Machine-learning estimates, not calculations

With estimated HSE06, we obtain for Na on Ge's site next to Sn on Ge's site in quartz-type GeO2 a binding energy for Na_Ge(-3) + Sn_Ge(0) → Na_Ge–Sn_Ge(-3) of 0.05 eV.
Calculations on the nearest-neighbour pair of the Na-on-Al substitution and one P atom in place of a host N atom in w-AlN with ML-predicted HSE06 yield a fixed-charge binding energy (q = 0) of 2.06 eV.
With ML-estimated HSE06, we obtain for the C_i-Na_i complex in silicon a binding energy (positive if they attract) (Fermi level at the valence band's top) of 0.31 eV.
With surrogate HSE06, we obtain for Si on Zn's site next to interstitial Li in B4 ZnO a binding energy (positive if they attract) (Si_Zn(+2) + Li_i(+1) → Si_Zn–Li_i(+3)) of -1.03 eV.
Calculations on a single Mo atom replacing In in the first coordination shell of C at an interstitial site in bixbyite In2O3 with ML-estimated HSE06 yield a binding energy for Mo_In(+1) + C_i(+1) → Mo_In–C_i(+2) of 0.79 eV.
Calculations on an extra Fe atom between lattice sites adjacent to a single Nb atom replacing B in h-BN (space group P63/mmc) with surrogate HSE06 yield a fixed-charge binding energy for Nb_B(-1) + Fe_i(0) → Nb_B–Fe_i(-1) of 2.55 eV.
With ML-estimated HSE06, we obtain for Hf at a C site beside Be replacing a C atom in diamond a binding energy (positive if they attract) (Be_C(-1) + Hf_C(0) → Be_C–Hf_C(-1)) of 2.03 eV.
With ML-HSE06, we obtain for a single P atom replacing S immediately neighbouring Na substituting for Mo in bulk 2H-MoS2 a fixed-charge binding energy for Na_Mo(-2) + P_S(-1) → Na_Mo–P_S(-3) of -0.41 eV.
Calculations on Ti substituting for Al with an interstitial H atom as its nearest neighbour in zinc-blende AlAs with ML-estimated HSE06 yield a binding energy for E_F pinned at the conduction band's bottom of 0.19 eV.
Calculations on the Au_Si-B_C pair in 4H-SiC with ML-predicted HSE06 yield a binding energy associated with Au_Si(+1) + B_C(0) → Au_Si–B_C(+1) of 1.67 eV.
With surrogate HSE06, we obtain for chlorine at an oxygen site paired with an extra, interstitial nitrogen atom in β-Ga2O3 a reaction energy gain for Cl_O(+1) + N_i(+2) → Cl_O–N_i(+3) of -1.49 eV.
With ML-estimated HSE06, we obtain for a zinc atom occupying a magnesium site beside gallium on the magnesium site in rock-salt MgO a fixed-charge binding energy for Ga_Mg(+1) + Zn_Mg(0) → Ga_Mg–Zn_Mg(+1) of 0.09 eV.
Calculations on As in place of one In atom next to a Li interstitial in CuAu-type InGaAs2 (an ordered alloy) with surrogate HSE06 yield a binding energy (positive if they attract) (As_In(0) + Li_i(+1) → As_In–Li_i(+1)) of 0.37 eV.
With ML-estimated HSE06, we obtain for a single Cl atom replacing Te as a nearest neighbour of Cd occupying one Zn site in ZnTe (space group F-43m) a neutral-state association energy of 0.29 eV.
Calculations on a nearest-neighbor pair of a H interstitial and interstitial Be in β-Si3N4 with ML-HSE06 yield a binding energy when E_F lies at mid-gap of 2.18 eV.
With estimated HSE06, we obtain for Lu on the Ga sublattice with a single Y atom replacing Ga as its nearest neighbour in zinc-blende GaAs an equilibrium binding energy at mid-gap of -0.05 eV.
With surrogate HSE06, we obtain for In on the Hf sublattice next to the Nb_Hf substitutional defect in monoclinic HfO2 a binding energy for In_Hf(0) + Nb_Hf(+1) → In_Hf–Nb_Hf(+1) of 0.12 eV.
Calculations on a nearest-neighbor pair of a H interstitial and a Re_Si substitution in α-quartz SiO2 (space group P3221) with ML-estimated HSE06 yield a binding energy (attraction positive) for Re_Si(0) + H_i(+1) → Re_Si–H_i(+1) of 0.82 eV.
Calculations on yttrium on the calcium site beside manganese on the calcium site in CaF2 (space group Fm-3m) with estimated HSE06 yield a fixed-charge binding energy (q = +2) of -0.16 eV.
Calculations on the 1NN complex of a single Be interstitial with the Y vacancy in bixbyite Y2O3 with ML-estimated HSE06 yield a binding energy (positive if they attract) (v_Y(+1) + Be_i(+2) → v_Y–Be_i(+3)) of 0.75 eV.
With surrogate HSE06, we obtain for La on Be's site next to interstitial Ni in wurtzite BeO an energy gain upon La_Be(-1) + Ni_i(-2) → La_Be–Ni_i(-3) of 1.09 eV.
With ML-HSE06, we obtain for an extra Na atom between lattice sites and substitutional Sc on the Ga site side by side in wurtzite GaN a binding energy of the pair in charge state +1 of 0.11 eV.
Calculations on a nearest-neighbor pair of a N_i interstitial and a Re_W substitution in bulk 2H-WS2 with ML-predicted HSE06 yield a binding energy (positive if they attract) (between neutral defects) of 1.1 eV.
Calculations on In on Zr's site next to Zr on Hf's site in Hf0.5Zr0.5O2 in hafnia's polar orthorhombic form, with Hf and Zr in alternate (001) planes with ML-predicted HSE06 yield a neutral binding energy of 0.04 eV.
With estimated HSE06, we obtain for Ba on the Ce site paired with Sc replacing a Ce atom in fluorite CeO2 a binding energy associated with Ba_Ce(0) + Sc_Ce(0) → Ba_Ce–Sc_Ce(0) of 1.16 eV.
With ML-estimated HSE06, we obtain for Be occupying one Ga site as a nearest neighbour of the Sr_Ga substitutional defect in InGaZnO4 (space group P2/m) (an ordered alloy) a binding energy evaluated at mid-gap of -0.01 eV.
Calculations on substitutional Sr on the Al site as a nearest neighbour of C occupying one Al site in sapphire (Al2O3) with ML-estimated HSE06 yield a binding energy (positive if they attract) (C_Al(+1) + Sr_Al(-1) → C_Al–Sr_Al(0)) of 1.3 eV.
Calculations on the Sc_Al-V_O complex in rhombohedral LaAlO3 (space group R-3c) with estimated HSE06 yield a pair binding energy at total charge +1 of 0.2 eV.
With estimated HSE06, we obtain for Ni in place of one B atom paired with Ta in place of one B atom in cubic BAs a binding energy (positive if they attract) (Ni_B(-1) + Ta_B(0) → Ni_B–Ta_B(-1)) of 0.27 eV.
Calculations on the 1NN complex of O substituting for N with Zn occupying one Si site in sinoite (Si2N2O) with ML-estimated HSE06 yield a binding energy with pair and constituents neutral of 5.61 eV.
With ML-estimated HSE06, we obtain for one B atom in place of a host Ge atom as a nearest neighbour of the Mn interstitial in zinc-blende SiGe (an ordered alloy) a pair binding energy (B_Ge(-1) + Mn_i(+2) → B_Ge–Mn_i(+1)) of 0.85 eV.
Calculations on substitutional Li on the In site adjacent to an extra Na atom between lattice sites in zinc-blende InP with estimated HSE06 yield a binding energy for E_F pinned at the valence band's top of 0.47 eV.